Surrogate-model predictions

| Compound | Space group | Case | Theory | Remark | Result |
|---|---|---|---|---|---|
| α-quartz SiO2 | - | Na_i interstitial beside an extra, interstitial carbon atom | surrogate HSE06 | shallow levels aren't counted | 0/-1 charge-state transition energy above the VBM 4.47 eV |
| molybdenite (MoS2) | P63/mmc | F on S's site next to Te on S's site | ML-estimated HSE06 | shallow levels aren't counted | 0/-1 charge-state transition energy above the VBM 1.18 eV |
| zinc-blende InP | - | nearest-neighbour pair of P on the In sublattice and Ge occupying one In site | estimated HSE06 | shallow levels aren't counted | transition level above valence band (+2/+1) 0.7 eV |
| 3C-SiC | F-43m | fluorine atom at an interstitial site beside substitutional antimony on the carbon sublattice | estimated HSE06 | shallow levels aren't counted | transition level above valence band (+2/0) 0.33 eV |
| α-Al2O3 | - | In at a site normally held by Al paired with the Be-on-Al substitution at nearest-neighbour distance | surrogate HSE06 | shallow levels aren't counted | ε(-1/-3) above the valence band maximum 8.03 eV |
| monoclinic HfO2 | P21/c | Na occupying one Hf site in the first coordination shell of a single Sr atom replacing Hf | ML-predicted HSE06 | shallow levels aren't counted | transition level above valence band (0/-1) 0.88 eV |
| anatase TiO2 | - | F on O's site next to interstitial Cr | surrogate HSE06 | shallow levels aren't counted | +2/+1 thermodynamic level (from VBM) 3.42 eV |
| monoclinic ZrO2 | P21/c | Ba occupying one Zr site paired with Mo at a site normally held by Zr at nearest-neighbour distance | ML-predicted HSE06 | shallow levels aren't counted | ε(0/-1) referenced to the valence band edge 3.21 eV |
| wurtzite GaN | P63mc | C on N's site next to Si on N's site | ML-estimated HSE06 | shallow levels aren't counted | thermodynamic charge transition level (-1/-2) from the valence band 2.26 eV |
| zinc-blende AlAs | - | one Sc atom in place of a host Al atom as a nearest neighbour of Hf on the Al sublattice | ML-HSE06 | shallow levels aren't counted | transition level above valence band (+1/0) 1.91 eV |
| HfSiO4 | I41/amd | Al_Si-Sc_Hf complex | estimated HSE06 | shallow levels aren't counted | transition level above valence band (+1/0) 0.26 eV |
| bixbyite In2O3 | - | single P atom replacing O directly beside a single O atom replacing In | estimated HSE06 | shallow levels aren't counted | +4/+2 ionization level above the VBM 1.78 eV |
| rock-salt MgO | - | N_O substitution next to Y replacing a Mg atom | ML-HSE06 | shallow levels aren't counted | E(+1/0) − E_VBM 1.73 eV |
| ZnTe | F-43m | complex of an As_Zn substitution and P at a Te site | ML-estimated HSE06 | shallow levels aren't counted | 0/-2 ionization level above the VBM 1.55 eV |
| wurtzite BeO | P63mc | N on O's site next to interstitial H | estimated HSE06 | shallow levels aren't counted | E(0/-2) − E_VBM 7.39 eV |
| beta-Si3N4 | P63/m | complex of P substituting for Si and one Br atom in place of a host N atom at nearest-neighbour separation | ML-HSE06 | shallow levels aren't counted | +3/+1 thermodynamic level (from VBM) 1.67 eV |
| fluorite CaF2 | - | vacancy on the F sublattice adjacent to substitutional Ga on the F site | ML-predicted HSE06 | shallow levels aren't counted | location of ε(+3/+1) above the valence band edge 4.16 eV |
| ZrSiO4 | I41/amd | Y_Zr-Cu_i pair | ML-predicted HSE06 | shallow levels aren't counted | +2/+1 thermodynamic level (from VBM) 0.74 eV |
| zinc-blende GaAs | - | first-neighbour pair formed by B occupying one Ga site and a single C atom replacing Ga | ML-estimated HSE06 | shallow levels aren't counted | location of ε(+1/0) above the valence band edge 1.21 eV |
| crystalline InGaZnO4, with Ga and Zn ordered in rows | - | Fe atom occupying an In site paired with a Zr_In substitution | estimated HSE06 | shallow levels aren't counted | energy of the +2/+1 transition above the valence band top 0.1 eV |
| cubic Sc2O3 | - | Cd_Sc-Mg_Sc complex | ML-predicted HSE06 | shallow levels aren't counted | E(-1/-2) − E_VBM 1.35 eV |
| tetragonal SrTiO3 | I4/mcm | complex of an Y_Ti substitution and a V_Ti vacancy | ML-HSE06 | shallow levels aren't counted | -1/-5 ionization level above the VBM 1.32 eV |
| monoclinic Ga2O3 | - | S on O's site next to W on Ga's site | ML-estimated HSE06 | shallow levels aren't counted | thermodynamic charge transition level (+3/+2) from the valence band 1.85 eV |
| diamond cubic Si | - | Cu interstitial next to a Mn interstitial | ML-HSE06 | shallow levels aren't counted | ε(+2/+1) − E_V 0.52 eV |